Approximate values from a learned model for known or invented materials (not simulated directly):

Calculations on Ca3Y2Sn3O12 (Ia-3d, No. 230) with ML-DFT (r2SCAN) yield a predicted band gap of 3.34 eV.